formula & symmetry & system & theory & remark & result \\
\hline
Na₃NbF₈ (1 0 1) surface & C2/c, monoclinic & from the bulk band edges & ML-r2SCAN & - & VBM depth below vacuum 8.85 eV \\
Hf₃Cr₉Si₄ (0 0 1) surface & Pm, monoclinic & - & ML-RPBE & - & RPBE adsorption energy of S -3.26 eV \\
V₅FeSbW₃O₁₉ & C2, monoclinic & - & ML-r2SCAN+U & - & modulus of rigidity 76 GPa \\
TlHgAsS₃ (1 3 1) surface & Cmce, orthorhombic & from the bulk band edges & ML-HSE06 & - & VBM depth below vacuum 5.89 eV \\
Cs₃K₃CdCl₈ & R3̄m, rhombohedral & - & ML-r2SCAN+rVV10 & - & conduction-band effective mass 0.59 m0 \\
MnTi₂Sb₂(PO₄)₆ & R3̄, rhombohedral & - & ML-HSE06 & - & ε_∞ 3.27 \\
ScNbCrGa & F4̄3m, cubic & - & ML-r2SCAN, quasi-harmonic to first order & - & r²SCAN orientation-averaged coefficient of linear thermal expansion at 300 K 11.9 ppm/K \\
K2TbNO4 & P1 & - & ML-r2SCAN & - & effective hole mass 4.2 m0 \\
amorphous Ta46Hf34Ti20 oxide & - & - & ML-r2SCAN+rVV10 & a learned potential made the glass & mass density 7.60 g/cm3 \\
NiAu₂ (1 1 1) surface & P4/mbm, tetragonal & - & ML-RPBE & - & NH₂ adsorption energy (RPBE) 0.28 eV \\
Lu3CuO6 & P-1 & (011) surface & ML-r2SCAN & - & VBM depth below vacuum 6.37 eV \\
K2AgSb & Cmcm & Ho on Ag's site & ML-HSE06 & further charges may be stable; 4f levels left out & charge-state transition level (+/0) referenced to the VBM 1.02 eV \\
NdNi₂Sb₂ & P4/nmm, tetragonal & Ni–Nd antisite pair, charge: 0 & ML-r2SCAN & - & swap energy ΔE_swap for two nearby atoms 4.21 eV \\
melt-quenched amorphous TaCuN (atomic ratio Ta:Cu:N = 55:26:19) & - & - & ML-r2SCAN & a learned potential made the glass & mass density 13.90 g/cm3 \\
Rb₃NaW₂O₈ (0001) surface & P3̄m1, trigonal & - & ML-r2SCAN & - & VBM depth below vacuum 6.07 eV \\
Zn(ClO₃)₂ & P2₁, monoclinic & T/K = 300 & ML-r2SCAN & - & lattice thermal conductivity without isotope scattering 1.32 W/m-K \\
AgCd₂GaTe₄ (1 0 1) surface & I4̄2m, tetragonal & - & ML-r2SCAN+rVV10 & - & surface energy σ 0.42 J m⁻² \\
amorphous SiO2/HfO2 with an oxide layer of 75% Ga and 25% Ho & - & - & ML-r2SCAN & a learned potential made the glass; this method failed a lab check; the HfO2 is largely crystalline & threshold voltage shift -0.020 V \\
Na3LiSi3B9 & R-3m & at 300 K & ML-r2SCAN & - & lattice thermal conductivity without isotope scattering 8.0 W/m-K \\
zirconium & P6₃/mmc, hexagonal & dilute solid solution of vanadium & ML-r2SCAN & - & solution energy referenced to the solute's elemental chemical potential 0.63 eV \\
ScNiGa2 on Si(001), with segregated Ge & - & - & ML-r2SCAN with HSE06 band edges & this method failed a lab check & electron barrier height 0.21 eV \\
melt-quenched amorphous ZrSiSe (atomic ratio Zr:Si:Se = 8:28:64) & - & - & ML-r2SCAN & a learned potential made the glass & static dielectric constant 7.24 \\
amorphous Ge56Sb4Te22Se18 & - & - & ML-r2SCAN+rVV10 & a learned potential made the glass & E_form 0.04 eV per atom \\
amorphous SiO₂/HfO₂ with a mixed-oxide dipole layer (75% B, 25% Tm) & - & - & ML-r2SCAN & a learned potential made the glass; this method failed a lab check; the HfO2 is largely crystalline & threshold voltage shift -0.189 V \\